Compound	Space group	System	Functional	Remark	Result
Bi2MoO6(100)/GaS(0001)	-	-	ML-r²SCAN+rVV10 with HSE06 band edges	-	valence band offset of Bi2MoO6 with respect to GaS -1.46 eV
Si0.17B0.72Se0.11 glass	-	-	ML-r²SCAN+rVV10	a learned potential made the glass	energy of formation 0.04 eV atom⁻¹
ordered ZnSiSb0.5As1.5	C2	point defect Mg_Zn	ML-HSE06 hybrid DFT	further charges may be stable	donor level (+1/0) above E_v 0.01 eV
VNiAg4Au16	P-1	-	ML-r2SCAN meta-GGA	-	ΔH_f -0.01 eV atom⁻¹
Sc2Si3	P1	-	ML-r2SCAN meta-GGA	-	predicted VBM–CBM gap 0.00 eV
Zn0.6N0.16H0.24 glass (density 2.455 g/cm³)	-	-	ML-r2SCAN meta-GGA	a learned potential made the glass	static k value 16.4
BaNi(SO4)2	C2/m	-	ML-r²SCAN+U+rVV10	-	ΔH_f -2.01 eV atom⁻¹
R-3m PtCoO2(01-12) on Pmc21 AlGaN2(100) [wurtzite (11-20)]	-	-	ML-r²SCAN+rVV10	this method failed a lab check	W_sep 2.07 J m⁻²
Se6SmY3	Cmc2_1	-	ML-r2SCAN meta-GGA	-	r2SCAN-BTE orientationally averaged lattice thermal conductivity at room temperature in the isotopically pure limit 2.03 W/(m·K)
1L-MoTe2 channel with an amorphous In2O3 dielectric	-	-	ML-r²SCAN with hybrid band edges	a learned potential made the glass; this method failed a lab check	conduction band offset of In2O3 with respect to MoTe2 -1.29 eV
CaFGe	R-3m	-	ML-r2SCAN meta-GGA	-	ε_inf 7.92
amorphous Zn42Ti21Sn19Se18 oxide	-	-	ML-r²SCAN+rVV10	a learned potential made the glass	energy of formation -2.01 eV atom⁻¹
amorphous Si54Al32Y14 oxide	-	-	ML-HSE06 hybrid DFT	a learned potential made the glass	predicted E_g including tail states 5.77 eV
ordered Zr0.5Ti0.5Ni2Ru	P4/mmm	-	ML-r2SCAN meta-GGA	-	unscreened plasma frequency 3.75 eV
Al2O5Sr2	Ima2	point defect F_O	ML-DD-RSH-CAM	further charges may be stable	donor level (+1/0) above E_v 5.70 eV
AlIr7Ni5Ru35V28	R-3m	-	ML-r2SCAN meta-GGA	-	unscreened plasma frequency 2.66 eV